formula & space group & case & theory & remark & result \\
\hline
Fd$\bar{3}$m LaRh$_{2}$ (110)/P4$_{2}$/mnm RuIn$_{3}$ (100) interface & - & - & ML-r2SCAN+rVV10 with HSE06 band edges & this method failed a lab check & electron barrier 0.28 eV \\
P2$_{1}$/m Nb$_{2}$Se$_{3}$ (10$\bar{1}$) deposited on Fm$\bar{3}$m SrO (100) & - & - & ML-r2SCAN+rVV10 & this method failed a lab check & work of separation 0.44 J/m² \\
amorphous As20Sb8Ga8Te64 & - & - & ML-HSE06 hybrid DFT & a learned potential made the glass & predicted gap without tail states 1.28 eV \\
tetragonal BeGeN$_{2}$ & P$\bar{4}$m2 & - & ML-r2SCAN, quasi-harmonic to first order & - & mean linear thermal expansion at 300 K by r2SCAN 3.7 10⁻⁶/K \\
melt-quenched amorphous silver-indium-selenium (33 at.% Ag, 17 at.% In and 50 at.% Se) & - & - & ML-r2SCAN+rVV10 & a learned potential made the glass & formation energy -0.26 eV/atom \\
trigonal CoAl$_{5}$(BO$_{3}$)$_{6}$ & P$\bar{3}$ & at a temperature of 300 K & ML-r2SCAN+U & - & isotopically pure lattice thermal conductivity 32.0 W/(m K) \\
monoclinic In$_{5}$As$_{2}$Te & Cm & (001) facet & ML-RPBE & - & surface energy 0.14 J/m² \\
HfTiB3 & Cmcm & (010) surface & ML-r2SCAN meta-GGA & - & work function 3.91 eV \\
P6$_{3}$/mmc Tl (0001)/Pnma Sr$_{3}$SiO (010) interface & - & - & ML-r2SCAN+rVV10 with HSE06 band edges & this method failed a lab check & electron barrier 0.71 eV \\
TlAc3O6 & I-42m & - & ML-r2SCAN meta-GGA & - & bulk modulus 105 GPa \\
orthorhombic cesium sodium zirconium selenide CsNaZrSe$_{3}$ & Cmcm & (010) facet & ML-r2SCAN+rVV10 & - & ionization potential 3.21 eV \\
monoclinic Sr$_{2}$As$_{2}$O$_{7}$ (strontium pyroarsenate) & P2$_{1}$ & Sr–As antisite pair, charge: 0 & ML-r2SCAN meta-GGA & - & energy to exchange two nearby atoms 5.12 eV \\
melt-quenched amorphous B$_{33.5}$Na$_{7.3}$Al$_{2.1}$O$_{57.1}$ & - & - & ML-r2SCAN+rVV10 & a learned potential made the glass & formation energy -2.56 eV/atom \\
orthorhombic Au-Co-Sn compound Au$_{2}$CoSn$_{3}$ & Cmmm & (041) facet & ML-r2SCAN meta-GGA & - & surface energy 0.76 J/m² \\
Ca3BSb & Pm-3m & - & ML-r2SCAN meta-GGA & - & resistivity at 300 K 51 μΩ cm \\
orthorhombic Be$_{3}$Al$_{6}$Si$_{14}$Sb$_{12}$ & Cmc2$_{1}$ & - & ML-HSE06 hybrid DFT & - & predicted band gap 0.97 eV \\